Rough figures, taken from calculations and perturbed at random

approximate HSE06 run on Al2O3 (R-3c), diffusing Ru interstitials in charge state +1, corundum, unpaired electrons: 1 finished: diffusion barrier (within the (0 0 1) plane) = 2.87 eV
approximate HSE06 run on CaF2 (Fm-3m), Zn migration by the vacancy mechanism, fluorite-type, on Ca's site, paired with a vacancy of Ca, charge -2 finished: hopping barrier for long-range diffusion (in all three dimensions) = 1.63 eV
approximate r2SCAN run on Ni, Pt_Ni + V_Ni complex, fcc finished: long-range migration barrier (in all three dimensions) = 1.78 eV
approximate r2SCAN run on LaAlO3 (R-3c), interstitial phosphorus diffusion, rhombohedral, charge +5 (remark: r2SCAN's barrier changed by +0.54 eV from the smaller supercell to the larger, so it may not be converged in the cell's size) finished: migration barrier (in all three dimensions) = 1.64 eV